Approximate values: calculated results with some random noise added.

Note that the approximate r2SCAN+rVV10 with HSE06 band edges CBO (MoSe2 relative to LaGaO3) for P63/mmc MoSe2(0001) on Pnma LaGaO3(110) is -1.90 eV.
Result for NaYS2(0001) on top of rhombohedral GeTe(11-20), approximate r2SCAN+rVV10 with HSE06 band edges level, CBO (NaYS2 relative to GeTe): about 2.1 eV.
In approximate r2SCAN+rVV10 with HSE06 band edges, the CBO (MgB7 relative to BaBiO3) associated with Imma MgB7(001) on C2/m BaBiO3(001) is about 2.09 eV.
This section concerns cubic BN(100) on top of rhombohedral GeTe(11-20), whose CBO (BN relative to GeTe) in approximate r2SCAN+rVV10 with HSE06 band edges is about 3.8 eV.
The predicted CBO (Sc2O3 relative to ZrS3) for Sc2O3(110) on top of ZrS3(001), using approximate r2SCAN+rVV10 with HSE06 band edges, is about 4.30 eV.
